# Learned estimates of DFT results for real and hypothetical materials

| formula | symmetry | theory | bulk modulus B [GPa] |
|---|---|---|---|
| KGeAs | R-3m | ML-r²SCAN+rVV10 | 38 |
| hexagonal PdAs | P6_3/mmc, #194 | ML-DFT (PBEsol) | 144 |
| Ca3YV4O12 | Pm | ML-r²SCAN+U | 195 |
| cubic Zr2ReIn | Fm-3m, #225 | ML-DFT (r2SCAN) | 151 |
| tetragonal SrZrRhPt2 | I-4m2, #119 | ML-DFT (r2SCAN) | 123 |
| rhombohedral Al2SiO | R-3m, #166 | ML-DFT (r2SCAN) | 94 |
| monoclinic PtSn3O5 | Pm, #6 | ML-DFT (PBEsol) | 100 |
| monoclinic Ga2CrIrO6 | P2_1/m, #11 | ML-r²SCAN+U | 204 |
| monoclinic ScPdO4 | P2_1, #4 | ML-DFT (r2SCAN) | 180 |
| tetragonal MnAu14Al | P4/mmm, #123 | ML-DFT (r2SCAN) | 149 |
| SrTl2Sn2Pb2 | P3m1 | ML-DFT (r2SCAN) | 34 |
| orthorhombic Sc4IrZnGa2 | Pmm2, #25 | ML-DFT (r2SCAN) | 97 |
| tetragonal Y2Zn4Sn3Al | P-4m2, #115 | ML-DFT (r2SCAN) | 74 |
| tetragonal Sc5MgRu4 | P4/mmm, #123 | ML-DFT (r2SCAN) | 104 |
| monoclinic MgCa4Zn2Al2 | C2/m, #12 | ML-DFT (r2SCAN) | 37 |
| SrEuO2 | R-3m | ML-DFT (r2SCAN) | 99 |